ML estimates for possibly hypothetical materials (not calculations)

With ML-DFT-r2SCAN, we obtain for BaLaCoGe2 [Cmmm] an intraband plasma frequency of 1.66 eV.